| formula | space group | system | functional | remark | E$_{CBM}$ - E(0/-) [eV] |
|---|---|---|---|---|---|
| HfTiO$_4$ (hafnium titanium oxide) | P-1 | Al-on-Ti substitution | ML-r2SCAN with HSE06 band edges | further charges may be stable | 3.81 |
| AgMg$_2$InTe$_4$ (silver magnesium indium telluride) | I-42m | In monovacancy | ML-r2SCAN+rVV10 with HSE06 band edges | further charges may be stable | 1.15 |
| Zn$_3$BeTe$_4$ (zinc beryllium telluride) | P-43m | Li-on-Zn substitution | ML-HSE06 | further charges may be stable | 2.70 |
| stannite SnBeCu$_2$S$_4$ | - | Al-on-Sn substitution | ML-r2SCAN with HSE06 band edges | further charges may be stable | 1.05 |
| AlAs (aluminum arsenide) | F-43m | Ti-on-Al substitution | ML-HSE06 | further charges may be stable | 0.31 |
| As$_2$S$_3$ | P2$_1$/c | As antisite on the S site | ML-HSE06 | further charges may be stable | 1.29 |
| GeS$_2$ | Fdd2 | Cl-on-S substitution | ML-HSE06 | further charges may be stable | 1.28 |
| CoF$_3$ (cobalt fluoride) | R-3c | F monovacancy | ML-HSE06 | further charges may be stable | 0.48 |
| Ca$_4$Sb$_2$S | I4/mmm | N-on-S substitution | ML-r2SCAN+rVV10 with HSE06 band edges | further charges may be stable | 1.36 |
| BaSm2PtO5 | P4/mbm | N on O's site | ML-r2SCAN with HSE06 band edges | further charges may be stable; 4f levels left out | 2.38 |
| AsO2 | C2/c | C on As's site | ML-HSE06 | further charges may be stable | 3.03 |
| ZrGeO4 | I41/amd | Ge on Zr's site | ML-r2SCAN with HSE06 band edges | further charges may be stable | 1.81 |
| CsLiMoO$_4$ (cesium lithium molybdenum oxide) | Cc | O self-interstitial | ML-r2SCAN with HSE06 band edges | further charges may be stable | 2.49 |
| SnTa$_2$O$_6$ (tin tantalum oxide) | C2/c | Cr-on-Sn substitution | ML-HSE06 | further charges may be stable | 0.69 |
| CaS$_2$C$_2$N$_2$ | C2/c | Si-on-N substitution | ML-r2SCAN with HSE06 band edges | further charges may be stable | 1.96 |
| BS | R-3m | O-on-S substitution | ML-r2SCAN+rVV10 with HSE06 band edges | further charges may be stable | 0.43 |